Estimates, from a fitted model

For each compound: ML-estimated Debye characteristic temperature [kelvin]; ML-estimated volume per atom [Å³]; ML-estimated linear thermal expansion coefficient [ppm/K]
ScSi₂Sn₂ = 331, 20.7, 12.9
O₄S₄SnY₄ (C2/m, monoclinic) = 357, 17.77, 10.8
sodium silver telluride NaAgTe = 172, 25.6, 28.7
KBi intermetallic = 127, 39.1, 33.7
ZrAs₁.₅₁₆₈P₀.₀₆₃₂Se₀.₃₉ = 357, 19.33, 11.1
P0.15Ag0.85 = 193, 17.10, 20.6
BaBi₂Ge₂ = 178, 30.6, 14.6
AsGePd₂ = 231, 16.10, 14.3
Sb₂SiZn = 280, 27.0, 6.6
hafnium europium silicide HfEu₂Si₃ (Pnnm, orthorhombic) = 288, 22.6, 12.3
Al₅Mg₂ intermetallic = 441, 18.47, 21.0
chromium selenide CrSe₃ = 228, 21.0, 14.4
Li₂OSb₂V₂ (I4/mmm, tetragonal) = 265, 16.10, 17.9
B₈Ni₃Ta₇ = 550, 10.81, 6.7
dysprosium rhodium arsenide DyRh₆As₄ = 305, 15.47, 11.3
barium niobium germanide Ba₂Nb₂Ge₃ = 243, 25.2, 12.2